Surrogate-model predictions

## cubic Y2O3 in Ia-3, Ca on Y's site next to interstitial Li
estimated hybrid DFT (HSE06) results
remark: shallow levels aren't counted
(+/0) defect level above the top of the valence band: 0.36 eV

## h-boron nitride, Cl–Mg complex (Cl(i)–Mg(B))
ML-predicted hybrid DFT (HSE06) results
remark: shallow levels aren't counted
(+/0) defect level above the top of the valence band: 1.09 eV

## gallium(III) arsenide (GaAs), O–F complex (O(As)–F(As))
ML-estimated hybrid DFT (HSE06) results
remark: shallow levels aren't counted
(+/-) defect level above the top of the valence band: 1.05 eV

## aluminum arsenide (AlAs), Sr–B complex (Sr(Al)–B(Al))
ML-hybrid DFT (HSE06) results
remark: shallow levels aren't counted
(+/0) defect level above the top of the valence band: 0.27 eV

## 4H-silicon carbide in P63mc, #186, F–Cl complex (F(C)–Cl(C))
surrogate hybrid DFT (HSE06) results
remark: shallow levels aren't counted
(0/-) defect level above the top of the valence band: 2.91 eV

## cubic scandia, F–N complex (F(i)–N(O))
estimated hybrid DFT (HSE06) results
remark: shallow levels aren't counted
(+/0) defect level above the top of the valence band: 2.12 eV

## wurtzite AlN in P63mc, C on Al's site next to Hf on Al's site
ML-estimated hybrid DFT (HSE06) results
remark: shallow levels aren't counted
(2-/4-) defect level above the top of the valence band: 5.19 eV

## rutile germania, Ti–La complex (Ti(Ge)–La(Ge))
ML-predicted hybrid DFT (HSE06) results
remark: shallow levels aren't counted
(2+/+) defect level above the top of the valence band: 0.01 eV

## monoclinic hafnia, Sc–P complex (Sc(Hf)–P(O))
ML-predicted hybrid DFT (HSE06) results
remark: shallow levels aren't counted
(0/2-) defect level above the top of the valence band: 2.83 eV

## α-quartz silicon dioxide, K–Re complex (K(i)–Re(Si))
ML-estimated hybrid DFT (HSE06) results
remark: shallow levels aren't counted
(+/0) defect level above the top of the valence band: 4.86 eV

## alpha-aluminum oxide in R-3c, #167, Be–Ba complex (Be(Al)–Ba(Al))
ML-estimated hybrid DFT (HSE06) results
remark: shallow levels aren't counted
(-/2-) defect level above the top of the valence band: 2.63 eV

## gallium(III) nitride (GaN), Cu–Al complex (Cu(i)–Al(Ga))
estimated hybrid DFT (HSE06) results
remark: shallow levels aren't counted
(+/-) defect level above the top of the valence band: 3.13 eV

## rhombohedral perovskite LAO, Mn–P complex (Mn(i)–P(Al))
ML-predicted hybrid DFT (HSE06) results
remark: shallow levels aren't counted
(3+/2+) defect level above the top of the valence band: 3.29 eV

## C in Fd-3m, Ba on C's site next to N on C's site
ML-hybrid DFT (HSE06) results
remark: shallow levels aren't counted
(+/0) defect level above the top of the valence band: 1.6 eV

## A-type lanthana, O–Fe complex (O(i)–Fe(La))
estimated hybrid DFT (HSE06) results
remark: shallow levels aren't counted
(2+/+) defect level above the top of the valence band: 0.76 eV

## monoclinic gallium(III) oxide, Mo–Al complex (Mo(Ga)–Al(Ga))
ML-hybrid DFT (HSE06) results
remark: shallow levels aren't counted
(3+/2+) defect level above the top of the valence band: 1.32 eV